Estimates, from a fitted model

For each compound: ML-estimated bulk modulus [GPa]; ML-estimated heat of formation [eV/atom]; ML-estimated mean atomic volume [Å³]
CrGe2: 118 -0.04 14.39
Sm1.5Bi0.5Ir2O7: 190 -1.98 12.58
hexagonal In0.539Nb2.85Ta0.15Te4 (P6_3/m, No. 176): 73 -0.53 24.7
monoclinic Mg2NiTeS6 (P2_1/c, No. 14): 41.2 -0.76 21.2
K3IO3: 24.4 -1.45 22.5
Na(VSe2)2: 45.0 -0.92 21.1
HfNb2: 140 -0.05 19.53
Mn22.94Y0.06Tm6: 93 -0.14 15.84
cubic KInO2 (Fm-3m, No. 225): 99 -1.87 14.30
Ru2SnY: 158 -0.46 17.80
MgTi2N: 131 -1.01 14.20
Ba2MoO4: 121 -2.74 15.47
DyNbSi: 107 -0.69 20.1
Ba3Bi2: 28.9 -1.07 43.9
orthorhombic NiB4 (Pnnm, No. 58): 227 -0.12 7.46
Ti12SnMo2C13: 226 -0.81 10.94
CoH (cobalt monohydride): 196 0.01 6.49
Ca10Zn6In: 31.9 -0.28 29.8
Zr3GaCO: 173 -1.57 15.00
Dy2HoO2: 94 -2.52 18.42
Sr0.4Ba1.6Fe0.97V0.89O6: 88 -2.73 14.88
SmIn2Eu3P5: 58 -1.13 25.2
orthorhombic Be0.98Zn0.02Cr2O4 (Pnma, No. 62): 231 -2.60 9.04
Pd2As3: 116 -0.34 17.61